Estimates for ideal, clean interfaces

estimated r2SCAN+rVV10 gives Pm-3m BaMoO3(111) on Fm-3m Pt(100) a W_sep of 4.42 J/m2.
estimated r2SCAN+rVV10 gives TiRe(100) with a Hf₅Te₄(110) overlayer a W_sep of 2.73 J/m2.
estimated r2SCAN+rVV10 gives Pm-3n Nb3Sn(111) on R-3 BiI3(0001) (remark: this method failed a lab check: work of separation) a W_sep of 1.3 J/m2.
estimated r2SCAN+rVV10 gives Zr(101̄1) with a Na(110) overlayer a W_sep of 1.27 J/m2.